Estimates for ideal, clean interfaces

According to surrogate r2SCAN+rVV10, Pnma Pd₃B(001) on a Fm3̄m Ag(111) substrate has a work of separation of 2.4 J/m².

At the surrogate r2SCAN+rVV10 level, P3̄m1 MgAl₂C₂(101̄1) on a P6₃mc GaN(101̄0) substrate shows a work of separation of 1.56 J/m².

According to surrogate r2SCAN+rVV10, P63/mmc PtSb(10-10) on Pnma PrScO3(100) (remark: this method failed a lab check: work of separation) has a work of separation of 0.98 J/m².

According to surrogate r2SCAN+rVV10, Fm3̄m VN(100) on a F4̄3m CuI(100) substrate (remark: this method failed a lab check: work of separation) has a work of separation of 0.76 J/m².

According to surrogate r2SCAN+rVV10, I4/mcm W₂B(001) on a Fdd2 Y₃Ge₅(011) substrate has a work of separation of 4.17 J/m².

According to surrogate r2SCAN+rVV10, R3̄m LaCuO₂(011̄2) on a P2/c GdTaO₄(111̄) substrate has a work of separation of 1.3 J/m².

According to surrogate r2SCAN+rVV10, Pm3̄m TiRe(111) on a Fm3̄m LaMg₃(111) substrate has a work of separation of 3.3 J/m².

At the surrogate r2SCAN+rVV10 level, Pm3̄m RuAl(111) on a P6̄m2 MoC(112̄0) substrate shows a work of separation of 4.59 J/m².

At the surrogate r2SCAN+rVV10 level, P6̄m2 WC(112̄0) on a Fm3̄m ScB₁₂(110) substrate shows a work of separation of 4.56 J/m².

At the surrogate r2SCAN+rVV10 level, Sr(111) on SiO2(100) (rutile structure) (remark: this method failed a lab check: a work of adhesion's change between two substrates) shows a work of separation of 0.86 J/m².

At the surrogate r2SCAN+rVV10 level, Pnma FeB(110) on a P6₃/mmc Cr₂AlC(101̄0) substrate shows a work of separation of 2.53 J/m².

According to surrogate r2SCAN+rVV10, F4̄3m AlP(110) on a R3̄c GaF₃(0001) substrate has a work of separation of 1.3 J/m².

According to surrogate r2SCAN+rVV10, Pnma HfSi(210) on P3121 GeO2(10-11) (remark: this method failed a lab check: work of separation) has a work of separation of 1.83 J/m².

According to surrogate r2SCAN+rVV10, CaTiO₃(100) covered by Ta(110) (remark: this method failed a lab check: a work of adhesion's change between two substrates) has a work of separation of 2.12 J/m².

At the surrogate r2SCAN+rVV10 level, Im-3m Li(110) on P41212 SiO2(100) (remark: this method failed a lab check: work of separation) shows a work of separation of 3.05 J/m².

According to surrogate r2SCAN+rVV10, F4̄3m GaSb(110) on a Fm3̄m CsH(110) substrate has a work of separation of 1.06 J/m².